Estimates for ideal, clean interfaces

Calculations on a tetragonal Hf5Te4 (110)/cubic ZrMo2 (100) stack with ML-predicted r²SCAN+rVV10 yield a work of separation of 2.26 J/m².

Calculations on a hexagonal ZrB2 (10-11)/hexagonal Na3P (10-10) stack with ML-predicted r²SCAN+rVV10 (remark: this method failed a lab check: work of separation) yield a work of separation of 1.25 J/m².

Calculations on an orthorhombic YGe (010)/rhombohedral PtTe (0001) stack with ML-predicted r²SCAN+rVV10 yield a work of separation of 1.45 J/m².

Calculations on an orthorhombic YGe (001)/antiperovskite K3OI (100) stack with ML-predicted r²SCAN+rVV10 (remark: this method failed a lab check: work of separation) yield a work of separation of 1.7 J/m².

Calculations on a 413 MAX phase AlTi4N3 (0001)/tetragonal Sn (101) stack with ML-predicted r²SCAN+rVV10 yield a work of separation of 3.5 J/m².

Calculations on a C15 ScNi2 (110)/cubic LaPb3 (110) stack with ML-predicted r²SCAN+rVV10 yield a work of separation of 2.57 J/m².

Calculations on an orthorhombic CaTi2O4 (001)/monoclinic Lu2WO6 (001) stack with ML-predicted r²SCAN+rVV10 (remark: this method failed a lab check: work of separation) yield a work of separation of 2 J/m².

Calculations on Fm-3m NaBr(100) on R-3m RbHoS2(0001) with ML-predicted r²SCAN+rVV10 yield a work of separation of 0.16 J/m².

With ML-predicted r²SCAN+rVV10, we obtain for Fm-3m Ag(111) on I4/mmm Ba2SnO4(001) (remark: this method failed a lab check: work of separation) a work of separation of 0.56 J/m².

Calculations on an orthorhombic BiTi8O7 (010)/CaCu5-type YCo5 (10-10) stack with ML-predicted r²SCAN+rVV10 yield a work of separation of 2.75 J/m².

Calculations on a hexagonal Ti (10-10)/tetragonal RbN3 (100) stack with ML-predicted r²SCAN+rVV10 (remark: this method failed a lab check: work of separation) yield a work of separation of 1.08 J/m².

With ML-predicted r²SCAN+rVV10, we obtain for a Ce (001)/SrF2 (110) stack (remark: this method failed a lab check: a work of adhesion's change between two substrates) a work of separation of 0.67 J/m².